These calculated values have been blurred a little, so none is exact

Hf0.5Zr0.5O2 in hafnia's polar orthorhombic form, with Hf and Zr in alternate (001) planes, Al-on-Hf substitution next to substitutional N on the O site; approximate HSE06 (remark: Al_Hf–N_O(+4) has rearranged away from the named sites); E(+4/+3) − E_VBM 1.46 eV
3C-SiC, nearest-neighbour pair of the C monovacancy and an empty C lattice site; approximate HSE06; location of ε(+3/+2) above the valence band edge -0.11 eV
theta-Al2O3, N replacing an O atom; approximate HSE06; ε(0/-1) referenced to the valence band edge 3 eV
Ge-I, Al at a Ge site paired with N on the Ge site; approximate HSE06; E(0/-2) − E_VBM 0.11 eV
alpha-quartz SiO2 [P3221], C_O-Sn_Si complex; approximate HSE06 (remark: C_O–Sn_Si(+3) may not be converged; C_O–Sn_Si(+2) may not be converged; the host may rearrange around C_O–Sn_Si(+2)); position of the +3/+2 level above the VBM 0.07 eV
diamond, complex of beryllium substituting for carbon and a hydrogen interstitial; approximate HSE06 (remark: at or just beyond a band edge in HSE06); +1/0 charge-state transition energy above the VBM -0.23 eV
zinc-blende GaAs [F-43m], one Be atom in place of a host Ga atom and one Ga atom in place of a host As atom side by side; approximate HSE06; E(-1/-2) − E_VBM 1.14 eV
wurtzite ZnO, Si_Zn-V_O pair; approximate HSE06 (remark: Si_Zn–v_O(+4) may not be converged); +4/+2 charge-state transition energy above the VBM 1.49 eV
w-AlN, nearest-neighbor pair of O on the N site and a Ca atom occupying an Al site; approximate HSE06; thermodynamic +1/0 level above the valence band 0.74 eV
cubic BN, vacancy on the N sublattice directly beside an empty B lattice site; approximate HSE06; location of ε(0/-1) above the valence band edge 2.79 eV
monoclinic ZrO2, substitutional Ge on the Zr sublattice next to Sr at a Zr site; approximate HSE06; -2/-4 thermodynamic level (from VBM) 4.09 eV
wurtzite GaN, single Sn atom replacing Ga and Mn occupying one Ga site on neighbouring sites; approximate HSE06; ε(+2/+1) above the valence band maximum 0.79 eV
β-Si3N4, Mg on Si's site next to interstitial O; approximate HSE06 (remark: Mg_Si–O_i(0) can rearrange into a lower defect; Mg_Si–O_i can rearrange into a lower defect); 0/-1 level, VBM-referenced 0.89 eV
β-Ga2O3, complex of S occupying one O site and the H_i defect at nearest-neighbour separation; approximate HSE06; +3/+1 charge-state transition energy above the VBM 0.85 eV
rutile TiO2 [P42/mnm], Al_Ti-Ga_Ti complex; approximate HSE06 (remark: sensitive to the host's soft mode); ε(0/-2) above the valence band maximum 0.46 eV
monoclinic HfO2, Sn_Hf-Ti_Hf pair; approximate HSE06; E(0/-1) − E_VBM 3.32 eV
quartz-type GeO2, vacancy left by a missing O atom with the Y_Ge substitutional defect as its nearest neighbour; approximate HSE06 (remark: the host may rearrange around Y_Ge–v_O(-1)); +1/-1 level relative to the VBM 3.91 eV
bixbyite In2O3, N on O's site next to Zr on In's site; approximate HSE06 (remark: N_O–Zr_In(+5) may not be converged; N_O–Zr_In(+3) has rearranged away from the named sites); ε(+5/+3) above the valence band maximum 0.87 eV
hafnon, HfSiO4, N on the O site paired with Si substituting for Hf; approximate HSE06 (remark: N_O–Si_Hf(+5) may not be converged; N_O–Si_Hf(+4) may not be converged); ε(+5/+4) above the valence band maximum 0.42 eV
zinc-blende GaP, vacancy on the P sublattice and a vacant Ga site side by side; approximate HSE06; thermodynamic 0/-2 level above the valence band 1.21 eV
zinc-blende GaSb, Ga monovacancy and substitutional Zn on the Ga site on neighbouring sites; approximate HSE06; thermodynamic charge transition level (-3/-4) from the valence band 0.62 eV
zinc-blende InP [F-43m], 1NN complex of C on the P sublattice with Zn at a site normally held by In; approximate HSE06; ε(-1/-2) referenced to the valence band edge 0.37 eV
rock-salt MgO, Ti on Mg's site next to a vacancy of Mg; approximate HSE06; +2/+1 level, VBM-referenced -0.15 eV
InGaZnO4 [P2/m], W_In-V_Ga complex, an ordered alloy; approximate HSE06 (remark: W_In–v_Ga(0) can rearrange into a lower defect; W_In–v_Ga can rearrange into a lower defect); +1/0 level relative to the VBM 0.28 eV
cubic ZnS, chlorine on the sulfur site; approximate HSE06 (remark: the host may rearrange around Cl_S(-1); at or just beyond a band edge in HSE06); location of ε(+1/-1) above the valence band edge 3.57 eV
hexagonal La2O3, substitutional N on the O site paired with substitutional N on the O site at nearest-neighbour distance; approximate HSE06 (remark: a level of N_O–N_O may be missing); ε(+3/+2) − E_V 2.53 eV
diamond cubic Si [Fd-3m], selenium substituting for silicon paired with zinc on the silicon site; approximate HSE06 (remark: at or just beyond a band edge in HSE06); 0/-1 charge-state transition energy above the VBM 1.03 eV
bulk 2H-WS2, molybdenum at a tungsten site next to the tungsten vacancy; approximate HSE06; energy of the -1/-2 transition above the valence band top 0.52 eV